Surrogate-model predictions

K2PdCl4 (111) [P4/mmm] covered by MgSiN2 (100) [Pna2_1] | ML-predicted r2SCAN+rVV10 | ideal work of separation: 0.61 J m-2
Im-3m K(111) on Fd-3m Bi2Ru2O7(111) | ML-predicted r2SCAN+rVV10 | ideal work of separation: 1.79 J m-2
La2O3 (0001) [P-3m1] covered by NbP (101) [I4_1md] | ML-predicted r2SCAN+rVV10 (remark: this method failed a lab check: work of separation) | ideal work of separation: 1.51 J m-2
Pm-3m FeRh(110) on F-43m VFeSb(100) | ML-predicted r2SCAN+rVV10 (remark: this method failed a lab check: work of separation) | ideal work of separation: 3.08 J m-2
Fd-3m NdMg2(100) on Pm-3m SrTl(100) | ML-predicted r2SCAN+rVV10 | ideal work of separation: 1.59 J m-2
HfTe5 (010) [Cmcm] covered by Ta4AlC3 (0001) [P6_3/mmc] | ML-predicted r2SCAN+rVV10 | ideal work of separation: 1.96 J m-2
LaPd3 (100) [Pm-3m] covered by ScRh3 (100) [Pm-3m] | ML-predicted r2SCAN+rVV10 | ideal work of separation: 3.88 J m-2
P63/mmc Dy(0001) on P6/mmm LaZn5(10-10) | ML-predicted r2SCAN+rVV10 | ideal work of separation: 2.57 J m-2
NbBO4 (100) [I4_1/amd] covered by WTe2 (001) [Pmn2_1] | ML-predicted r2SCAN+rVV10 (remark: this method failed a lab check: work of separation) | ideal work of separation: 0.32 J m-2
Pm-3m Cu3Au(111) on Pnnm CuSe2(010) | ML-predicted r2SCAN+rVV10 | ideal work of separation: 1.22 J m-2
R-3m AgScO2(0001) on 4H SiC(11-20) | ML-predicted r2SCAN+rVV10 | ideal work of separation: 1.83 J m-2
Fm-3m PrH2(111) on C2/m Ta2Te3(20-1) | ML-predicted r2SCAN+rVV10 | ideal work of separation: 0.99 J m-2